A fitted model's guesses for possibly hypothetical materials.

When O_i in rhombohedral O9 Sr3 W2 (space group R-3c) is calculated with ML-r2SCAN with HSE06 band edges (remark: further charges may be stable), the (0/-1) level relative to the valence band maximum is 2.79 eV.